Surrogate-model predictions

MgH₂(101)/MgMoO₄(110) junction | estimated r²SCAN+rVV10 | interfacial work of separation: 0.74 J m⁻²
Co₂B(101)/ZnF₂(100) junction | estimated r²SCAN+rVV10 (remark: this method failed a lab check: work of separation) | interfacial work of separation: 0.99 J m⁻²
P4/mmm NbRu(101) on Cmc21 WP2(010) | estimated r²SCAN+rVV10 | interfacial work of separation: 3.18 J m⁻²
R-3m Bi(01-12) on Cmcm ScGe(111) | estimated r²SCAN+rVV10 | interfacial work of separation: 0.96 J m⁻²
NbAs(001)/MoC(112̄0) junction | estimated r²SCAN+rVV10 | interfacial work of separation: 4.72 J m⁻²
RbHoS₂(112̄0)/Ca₂Si(001) junction | estimated r²SCAN+rVV10 | interfacial work of separation: 0.9 J m⁻²
Cr₃C₂(100)/ZnGeAs₂(110) junction | estimated r²SCAN+rVV10 (remark: this method failed a lab check: work of separation) | interfacial work of separation: 2.56 J m⁻²
Ni(111)–ZrC(110) interface | estimated r²SCAN+rVV10 (remark: this method has passed no lab check, and failed one on pairs that react) | interfacial work of separation: 4.45 J m⁻²
Ra(100)/ZrRh₃(100) junction | estimated r²SCAN+rVV10 | interfacial work of separation: 2.34 J m⁻²
Fm-3m Al(111) on R3m KNO3(11-20) | estimated r²SCAN+rVV10 (remark: this method failed a lab check: work of separation) | interfacial work of separation: 0.67 J m⁻²
hexagonal La(0001)/Mo(100) junction | estimated r²SCAN+rVV10 | interfacial work of separation: 3.36 J m⁻²
I-42d CuAlTe2(110) on P42/mnm GeO2(100) | estimated r²SCAN+rVV10 | interfacial work of separation: 0.68 J m⁻²
CuAl(101̄)/Re(101̄1) junction | estimated r²SCAN+rVV10 | interfacial work of separation: 4.17 J m⁻²
Hf(0001)–CaTiO₃(001) interface | estimated r²SCAN+rVV10 (remark: this method failed a lab check: a work of adhesion's change between two substrates) | interfacial work of separation: 2.46 J m⁻²
Cu₃Al(021)/SrF₂(111) junction | estimated r²SCAN+rVV10 (remark: this method failed a lab check: work of separation) | interfacial work of separation: 0.57 J m⁻²
Fm-3m K2PdCl6(111) on R-3m La2GeI2(0001) | estimated r²SCAN+rVV10 | interfacial work of separation: 0.2 J m⁻²
Ba₂PdF₆(100)/Ba₃TiS₅(001) junction | estimated r²SCAN+rVV10 | interfacial work of separation: 1.16 J m⁻²
MoSi₂(001)/Ag₂ZnSiS₄(010) junction | estimated r²SCAN+rVV10 (remark: this method failed a lab check: work of separation) | interfacial work of separation: 1.16 J m⁻²
Co₂MnSi(110)/tetragonal BaTiO₃(110) junction | estimated r²SCAN+rVV10 (remark: this method failed a lab check: work of separation) | interfacial work of separation: 1.36 J m⁻²
FeNi₃(111)/Pm(0001) junction | estimated r²SCAN+rVV10 | interfacial work of separation: 3.43 J m⁻²
SrTiN₂(001)/NaMgAs(001) junction | estimated r²SCAN+rVV10 | interfacial work of separation: 0.59 J m⁻²
SiO₂(101) (I4̄2d)/B(101̄1) junction | estimated r²SCAN+rVV10 | interfacial work of separation: 3.25 J m⁻²
CuAu₃(110)/PtSb(101̄0) junction | estimated r²SCAN+rVV10 | interfacial work of separation: 2.12 J m⁻²
CoSi(111)/hexagonal GaN(0001)A junction | estimated r²SCAN+rVV10 (remark: this method failed a lab check: work of separation) | interfacial work of separation: 4.27 J m⁻²